A fitted model's guesses for materials that may not exist (not first-principles results).

Calculations on tetragonal La2AuSiSe4 [#121] with ML-r2SCAN meta-GGA yield a Debye temp. of 204 K.

With ML-r2SCAN+rVV10, we obtain for monoclinic AgCoMnSe3 [#11] a Debye temp. of 190 K.

Calculations on Pb12H8Br2N4Ni [P21/c] with ML-r2SCAN+rVV10 yield a Debye temp. of 141 K.

Calculations on AgSnCo4S8 [F-43m] with ML-r2SCAN meta-GGA yield a Debye temp. of 355 K.

With ML-r2SCAN+U, we obtain for orthorhombic V2Cr2In2MoW2O17 [#42] a Debye temp. of 544 K.

Calculations on orthorhombic K2H2P2O7 [#60] with ML-r2SCAN meta-GGA yield a Debye temp. of 335 K.

With ML-r2SCAN meta-GGA, we obtain for tetragonal Sc2AgGe2 [#139] a Debye temp. of 341 K.

With ML-r2SCAN+rVV10, we obtain for orthorhombic Hg3Ge2S7 [#71] a Debye temp. of 183 K.

With ML-r2SCAN meta-GGA, we obtain for orthorhombic MgIr4C3 [#47] a Debye temp. of 400 K.

With ML-r2SCAN meta-GGA, we obtain for tetragonal Co2MnTe2F2 [#115] a Debye temp. of 237 K.

Calculations on Gd22H27Cl2NCa [C2] with ML-r2SCAN+rVV10 yield a Debye temp. of 302 K.

With ML-r2SCAN meta-GGA, we obtain for tetragonal Ta5FeRh4 [#123] a Debye temp. of 307 K.

With ML-r2SCAN meta-GGA, we obtain for orthorhombic LaNb2N3 [#71] a Debye temp. of 561 K.

With ML-r2SCAN meta-GGA, we obtain for orthorhombic YMnThSe4 [#74] a Debye temp. of 204 K.

With ML-r2SCAN meta-GGA, we obtain for Y5InGa2 [Pmmn] a Debye temp. of 284 K.

Calculations on hexagonal YIn3 [#194] with ML-r2SCAN meta-GGA yield a Debye temp. of 211 K.